| Crystal | Method | Remark | E [GPa] |
|---|---|---|---|
| amorphous Co64Ga28B8 | ML-r2SCAN | a learned potential made the glass; the modulus is about 15% above a fully relaxed glass's | 134 |
| amorphous (Ga2O3)0.342(BaO)0.658 | ML-r²SCAN+rVV10 | a learned potential made the glass | 55 |
| amorphous Li31Sn47Te22 | ML-r²SCAN+rVV10 | a learned potential made the glass | 38.3 |
| Fe77Co9Y8B6 glass | ML-r2SCAN | a learned potential made the glass; the modulus is about 15% above a fully relaxed glass's | 121 |
| amorphous (SiO2)0.528(TiO2)0.457(Bi2O3)0.015 | ML-r²SCAN+rVV10 | a learned potential made the glass | 70 |
| amorphous Ga14Sn7Te47S32 | ML-r²SCAN+rVV10 | a learned potential made the glass | 24.4 |
| amorphous (SnO2)0.503(Ta2O5)0.17(HfO2)0.187(GeO2)0.14 | ML-r²SCAN+rVV10 | a learned potential made the glass | 111 |
| amorphous Sb69Ge7Se24 | ML-r²SCAN+rVV10 | a learned potential made the glass | 29.1 |
| amorphous Al4Te89Se7 | ML-r²SCAN+rVV10 | a learned potential made the glass | 19.1 |
| Ta46Al20Si34 glass | ML-r2SCAN | a learned potential made the glass; the modulus is about 15% above a fully relaxed glass's | 187 |
| amorphous (ZnO)0.683(Ga2O3)0.22(WO3)0.098 | ML-r²SCAN+rVV10 | a learned potential made the glass | 89 |
| amorphous Al0.47Ti0.44La0.09O0.772N0.632 | ML-r²SCAN+rVV10 | a learned potential made the glass | 152 |
| amorphous Ge36Se31S33 | ML-r²SCAN+rVV10 | a learned potential made the glass | 19.0 |
| amorphous (B2O3)0.527(MgO)0.473 | ML-r²SCAN+rVV10 | a learned potential made the glass | 65 |
| Co83Fe6Si6B5 glass | ML-r2SCAN | a learned potential made the glass; the modulus is about 15% above a fully relaxed glass's | 159 |
| amorphous Ta67Ti17Si9Zr7 oxide | ML-r²SCAN+rVV10 | a learned potential made the glass | 94 |